Surrogate-model predictions for known or invented materials

Compound, Space group, Method, Energy of formation [eV/atom]
zinc manganese indium oxide ZnMnIn4O8, No. 216, ML-r2SCAN+U, -1.91